Machine-learning estimates (not calculations).

We ran ML-r2SCAN+U on the (103) face of Fr<sub>2</sub>KMn<sub>2</sub>F<sub>7</sub> in I4/mmm (from the bulk band edges) and found that its valence band maximum below the vacuum level is 4.37 eV. When the (311) surface of Ba2PF in Fd-3m (from the bulk band edges) is calculated with ML-r²SCAN, the valence band maximum below the vacuum level is 2.53 eV. We ran ML-r²SCAN on the (111) surface of MgZnC in F-43m (from the bulk band edges) and found that its valence band maximum below the vacuum level is 3.12 eV. We ran ML-r²SCAN on the (001) face of TiTaO<sub>3</sub> in C2/m (from the bulk band edges) and found that its valence band maximum below the vacuum level is 4.22 eV. We ran ML-HSE06 on the (101) face of TaVO<sub>5</sub> in P4/nmm (from the bulk band edges) and found that its valence band maximum below the vacuum level is 9.79 eV. When the (11-2) face of CsTeO<sub>2</sub>F in Cm (from the bulk band edges) is calculated with ML-r2SCAN+rVV10, the valence band maximum below the vacuum level is 5.91 eV. We ran ML-HSE06 on the (101) face of RbSn<sub>7</sub>Po<sub>2</sub>Ge<sub>7</sub>As<sub>15</sub> in Pnma (from the bulk band edges) and found that its valence band maximum below the vacuum level is 4.51 eV. When the (001) face of BaIn<sub>2</sub>Sb<sub>2</sub> in P2/m (from the bulk band edges) is calculated with ML-r2SCAN+rVV10, the valence band maximum below the vacuum level is 3.59 eV. When the (001) face of thallium antimony sulfide (TlSbS<sub>2</sub>) in P-4m2 (from the bulk band edges) is calculated with ML-HSE06, the valence band maximum below the vacuum level is 4.45 eV. We ran ML-HSE06 on the (001) surface of BaTiO3 in I4/m (from the bulk band edges) and found that its valence band maximum below the vacuum level is 6.04 eV. We ran ML-HSE06 on the (11-22) face of CdPdMoO<sub>6</sub> in P-31c (from the bulk band edges) and found that its valence band maximum below the vacuum level is 8.24 eV. When the (101) surface of SrNi3V2O8(OH)2 in P-1 (from the bulk band edges) is calculated with ML-r2SCAN+U, the valence band maximum below the vacuum level is 6.09 eV. We ran ML-HSE06 on the (001) face of Sr<sub>2</sub>Ta<sub>6</sub>O<sub>15</sub>(PoO<sub>3</sub>)<sub>2</sub> in C2/m (from the bulk band edges) and found that its valence band maximum below the vacuum level is 6.83 eV. We ran ML-r²SCAN on the (001) face of Sr<sub>3</sub>Sc<sub>2</sub>S<sub>5</sub>F<sub>2</sub> in I4/mmm (from the bulk band edges) and found that its valence band maximum below the vacuum level is 5.04 eV. We ran ML-r²SCAN on the (101) face of NaTmGeO<sub>4</sub> in Pnma (from the bulk band edges) (remark: 4f levels left out) and found that its valence band maximum below the vacuum level is 5.64 eV. When the (001) surface of P2Te3 in C2/m (from the bulk band edges) is calculated with ML-r2SCAN+rVV10, the valence band maximum below the vacuum level is 4.75 eV. We ran ML-HSE06 on the (210) face of Rb<sub>3</sub>SbS<sub>3</sub> in P2<sub>1</sub>3 (from the bulk band edges) and found that its valence band maximum below the vacuum level is 4.57 eV. When the (10-1) face of O<sub>3</sub>Si<sub>4</sub>P<sub>6</sub> in P2<sub>1</sub>/m (from the bulk band edges) is calculated with ML-HSE06, the valence band maximum below the vacuum level is 5.92 eV. We ran ML-r2SCAN+U on the (01-12) face of titanium pyroarsenate (TiAs<sub>2</sub>O<sub>7</sub>) in R3c (from the bulk band edges) and found that its valence band maximum below the vacuum level is 10.00 eV. When the (010) face of Ag<sub>2</sub>SnTeSe<sub>2</sub> in Cmc2<sub>1</sub> (from the bulk band edges) is calculated with ML-HSE06, the valence band maximum below the vacuum level is 5.63 eV. When the (011) face of K<sub>4</sub>Zn<sub>2</sub>GeSi in Amm2 (from the bulk band edges) is calculated with ML-HSE06, the valence band maximum below the vacuum level is 2.19 eV. When the (210) face of InSbS<sub>3</sub> in Pnma (from the bulk band edges) is calculated with ML-r2SCAN+rVV10, the valence band maximum below the vacuum level is 6.22 eV. When the (21-30) surface of Te2As2Se5S2 in P63mc (from the bulk band edges) is calculated with ML-r²SCAN, the valence band maximum below the vacuum level is 5.36 eV. When the (210) surface of CaSn4Te5 in I4/mmm (from the bulk band edges) is calculated with ML-r2SCAN+rVV10, the valence band maximum below the vacuum level is 3.94 eV.